{"formula": "a-Sb-Se-As (38 at.% Se and 18 at.% As, balance Sb)", "xc": "ML-r²SCAN+rVV10", "remark": "a learned potential made the glass", "E_form [eV per atom]": -0.05}